A fitted model's guesses for real and hypothetical materials (not simulated directly).

[ML-r²SCAN] Li3Y(BS3)2 (P21/c, no. 14): K = 38 GPa
[ML-r2SCAN+rVV10] lutetium gold scandium sulfide LuAu2ScS4 (Pmc21, no. 26): average volume per atom = 22.0 Å³ per atom
[ML-r2SCAN+rVV10] CaI2(0001) with a CaF2(111) overlayer: interface dipole barrier = 0.19 eV
[ML-r²SCAN] SrRhZn3 intermetallic (P4/nmm, no. 129): Im ε_inter at ħω = 3 eV = 9.0
[ML-r2SCAN+rVV10] InAsSe3 (Pnma, no. 62), temperature: 300 K: median phonon lifetime (heat-carrying modes) = 7.5 ps
[ML-GGA-PBEsol] NiPd15Be16 intermetallic (Fm-3m, no. 225): ρ_calc = 8.65 g/cm^3
[ML-r2SCAN+U shifted to the HSE06 gap] magnesium zinc cobalt oxide Mg6ZnCoO8 (P4/mmm, no. 123): predicted absorption onset relative to the band gap = 0.663 eV
[ML-r2SCAN+U] Cr3MoO9 (Cm): density-of-states mass m_d* for holes = 5.6 m_e
[ML-r2SCAN+U] NiTeO4 (Imma, no. 74): FM stabilisation energy against the most favourable competing order = -6 meV per magnetic atom
[ML-r²SCAN] Mg4WSiC2 (P-6m2, no. 187): luminous transmittance T_lum for a 10 nm thin film = 37.2 %
[ML-r2SCAN with HSE06's shift] amorphous In91Sn9 oxide (remark: a learned potential made the glass; this method failed a lab check): refractive index at 633 nm = 2.155
[ML-r²SCAN] Mn4Fe7Si5B6 (P4/mbm, no. 127): cohesive energy = 5.10 eV per atom
[ML-r²SCAN] titanium ruthenium boride TiRu5B2 (Immm, no. 71): largest atomic magnetic moment = 0.39 μB
[ML-r2SCAN+rVV10 with HSE06 band edges] F-43m CdTe(110) on Fd-3m Si(111): conduction band offset (CdTe relative to Si) = -0.45 eV
[ML-r²SCAN] ZrNi7 intermetallic (Fm-3m, no. 225): electrical resistivity times electron MFP = 12.4 ×10⁻¹⁶ Ω m²
[ML-r²SCAN] La3Mn8In16Pd12 intermetallic (I4mm, no. 107): minimum Drude plasma frequency over polarization directions = 2.09 eV